Machine-learning estimates, not calculations

Calculations on MgSiAs2(100) (I-42d) on SrBi2O4(100) (C2/m) with estimated r²SCAN+rVV10 yield a work of separation of 0.64 J/m².